Estimated by a model fitted to DFT

Within ML-HSE06, P on Si's site next to interstitial C in silicon (remark: shallow levels aren't counted) is found to have an energy of the +1/0 transition above the valence band top of 0.57 eV.
Be on Hf's site next to W on Hf's site in baddeleyite-type HfO2 was studied in surrogate HSE06 (remark: shallow levels aren't counted), where its +2/0 charge-state transition energy above the VBM equals 0.95 eV.